Calculated results with some random noise added

formula, system, method, migration barrier (along [0 1 0]) [eV]
θ-Al2O3, "diffusion of aluminum-site hafnium via aluminum vacancies, -2 charge state", approximate HSE06, 2.54